Machine-learning estimates, not calculations

{"formula": "hexagonal LaZn5(11-21) on top of tetragonal AuI(001)", "xc": "ML-predicted r2SCAN+rVV10", "remark": "this method failed a lab check: work of separation", "work of separation [J/m²]": 0.52}
{"formula": "Pm-3m LaZn(111) on P4/mmm CoPt(001)", "xc": "ML-predicted r2SCAN+rVV10", "work of separation [J/m²]": 3.57}
{"formula": "Pm-3m NiAl(110) on Pbcn W2C(010)", "xc": "ML-predicted r2SCAN+rVV10", "work of separation [J/m²]": 4.07}
{"formula": "cubic NiMnSb(111) on top of rhombohedral Ba2BiSbO6(0001)", "xc": "ML-predicted r2SCAN+rVV10", "remark": "this method failed a lab check: work of separation", "work of separation [J/m²]": 1.88}
{"formula": "cubic HfMo2(100) on top of hexagonal Nb4AlC3(0001)", "xc": "ML-predicted r2SCAN+rVV10", "work of separation [J/m²]": 4.47}
{"formula": "cubic ZrRu(111) on top of tetragonal MgSiAs2(100)", "xc": "ML-predicted r2SCAN+rVV10", "remark": "this method failed a lab check: work of separation", "work of separation [J/m²]": 3.55}
{"formula": "tetragonal TaO2(100) on top of cubic NdPt2(110)", "xc": "ML-predicted r2SCAN+rVV10", "work of separation [J/m²]": 1.87}
{"formula": "hexagonal WC(11-20) on top of trigonal Ti6O(0001)", "xc": "ML-predicted r2SCAN+rVV10", "work of separation [J/m²]": 6.35}
{"formula": "HfO2(010) (Pbca) on top of cubic Cs2ZrCl6(100)", "xc": "ML-predicted r2SCAN+rVV10", "work of separation [J/m²]": 0.31}
{"formula": "orthorhombic AgCuS(001) on top of cubic Ge(111)", "xc": "ML-predicted r2SCAN+rVV10", "work of separation [J/m²]": 1.74}
{"formula": "cubic Ag(110) on top of monoclinic TaAs2(20-1)", "xc": "ML-predicted r2SCAN+rVV10", "work of separation [J/m²]": 1.79}
{"formula": "R-3 BiI3(0001) on R-3m KLaO2(0001)", "xc": "ML-predicted r2SCAN+rVV10", "work of separation [J/m²]": 0.27}
{"formula": "Pbcn V2C(111) on P21/m ZrTe3(10-1)", "xc": "ML-predicted r2SCAN+rVV10", "work of separation [J/m²]": 2.64}
{"formula": "P4/nmm BiOBr(001) on P4/nmm PbClF(001)", "xc": "ML-predicted r2SCAN+rVV10", "work of separation [J/m²]": 0.41}
{"formula": "cubic V3Ge(100) on top of tetragonal Sn(101)", "xc": "ML-predicted r2SCAN+rVV10", "work of separation [J/m²]": 2.67}
{"formula": "Pm-3n Nb3Te(100) on Fm-3m CaO(100)", "xc": "ML-predicted r2SCAN+rVV10", "remark": "this method failed a lab check: work of separation", "work of separation [J/m²]": 1.22}
{"formula": "hexagonal Ni3N(10-11) on top of tetragonal WSi2(101)", "xc": "ML-predicted r2SCAN+rVV10", "work of separation [J/m²]": 5.2}
{"formula": "cubic TbHg(111) on top of cubic ScPtSb(110)", "xc": "ML-predicted r2SCAN+rVV10", "remark": "this method failed a lab check: work of separation", "work of separation [J/m²]": 2.11}
{"formula": "triclinic Bi4O7(100) on top of trigonal Pr2O3(0001)", "xc": "ML-predicted r2SCAN+rVV10", "work of separation [J/m²]": 1.73}
{"formula": "Fm-3m HfC(100) on Cmcm CrB(010)", "xc": "ML-predicted r2SCAN+rVV10", "work of separation [J/m²]": 3.79}
{"formula": "Mg(0001) on HfSi2(101)", "xc": "ML-predicted r2SCAN+rVV10", "remark": "this method has passed no lab check, and failed one on pairs that react", "work of separation [J/m²]": 1.79}
{"formula": "hexagonal MoP(10-11) on top of hexagonal Hf(10-11)", "xc": "ML-predicted r2SCAN+rVV10", "work of separation [J/m²]": 4.48}
{"formula": "C2/c Ta2O5(111) on I-42m Zr3GeO8(001)", "xc": "ML-predicted r2SCAN+rVV10", "work of separation [J/m²]": 1.51}
{"formula": "hexagonal HfB2(10-11) on top of cubic Nb3Ge(110)", "xc": "ML-predicted r2SCAN+rVV10", "work of separation [J/m²]": 4.37}